Co55B18Fe16Zr11 metallic glass
functional: ML-r2SCAN
remark: a learned potential made the glass
ρ: 7.89 g/cc

a-Ti58P23B19
functional: ML-r2SCAN
remark: a learned potential made the glass
ρ: 4.49 g/cc

a-Si45Fe40W8Zr7
functional: ML-r2SCAN
remark: a learned potential made the glass
ρ: 7.16 g/cc

amorphous Ti48Ta42Pb10 oxide
functional: ML-r²SCAN+rVV10
remark: a learned potential made the glass
ρ: 6.28 g/cc